According to an ML model of a learned potential, amorphous Si30.1Ta5.5Y1.1O38.6N24.7 has a ρ of 3.63 g/cc. According to an ML model of a learned potential, amorphous gallium-silicon-selenium (37 at.% Ga, 31 at.% Si and 32 at.% Se) has a ρ of 4.25 g/cc. According to an ML model of a learned potential, amorphous As86Al9Rh5 oxide has a ρ of 3.46 g/cc. At the ML model of a learned potential level, amorphous Si30.1Ta4.1O56.6N9.2 shows a ρ of 2.99 g/cc.